ML estimates for real and hypothetical materials

Formula & Theory & Remark & E_F − E_v at the interface [eV] \\
\hline
Ru (10-10) contact on InGaN2 (100) [wurtzite (11-20)] & ML-r²SCAN+rVV10 with HSE06 band edges & this method failed a lab check & 1.6 \\